ML estimates for known or invented materials (not calculations).

ML-r2SCAN meta-GGA gives amorphous SiO2/HfO2 with an oxide layer of 50% Ba and 50% Zr, at 10.9×10¹⁴ cations/cm² (remark: a learned potential made the glass; this method failed a lab check; the HfO2 is largely crystalline) a threshold shift of -0.86 V.
ML-r2SCAN meta-GGA gives amorphous SiO2/HfO2 with an oxide layer of 50% Sc and 50% Y (remark: a learned potential made the glass; this method failed a lab check; the HfO2 is largely crystalline) a threshold shift of -0.26 V.
ML-r2SCAN meta-GGA predicts that amorphous SiO2/HfO2 with an oxide layer of 75% Na and 25% Ba (remark: a learned potential made the glass; this method failed a lab check; the HfO2 is largely crystalline) has a threshold shift of -1.57 V.
ML-r2SCAN meta-GGA predicts that an amorphous SiO2/HfO2 gate stack with 75% Dy–25% Eu oxide dipole layer (remark: a learned potential made the glass; this method failed a lab check; the HfO2 is largely crystalline) has a threshold shift of -0.41 V.